Crystal; Theory; Remark; Young's modulus [GPa]
glassy SiBN:H (8 at.% Si, 76 at.% B, 12 at.% N and 4 at.% H, 2.339 g/cc); ML-r2SCAN+rVV10; a learned potential made the glass; 267
glassy Ta₁₄Hf₁₁.₂Si₅.₉O₆₉; ML-r2SCAN+rVV10; a learned potential made the glass; 97